Learned estimates of DFT results for real and hypothetical materials.

ML-r2SCAN+rVV10 shifted to the HSE06 gap run on BaMgSbI (R-3m) finished: birefringence in the long-wavelength limit = 0.053
ML-r2SCAN+rVV10 shifted to the HSE06 gap run on Ca2ZnSbN (P21/m, No. 11) finished: birefringence in the long-wavelength limit = 0.44
ML-r2SCAN+rVV10 shifted to the HSE06 gap run on C14H19AtO4 (P21) finished: birefringence in the long-wavelength limit = 0.109
ML-r2SCAN+rVV10 shifted to the HSE06 gap run on Cs3TaTe2S2 (Fmm2) finished: birefringence in the long-wavelength limit = 0.086